# Properties predicted by machine learning for materials that may not exist

Task: estimate the ML-r²SCAN result for rhombohedral NdSmTa5Sb5O24 in R-3m.
Answer: zero-point vibrational energy 64.1 meV atom⁻¹

Q: What does ML-r²SCAN give for orthorhombic Ca2GeS4 in Pnma?
A: The zero-point vibrational energy is 39.6 meV atom⁻¹.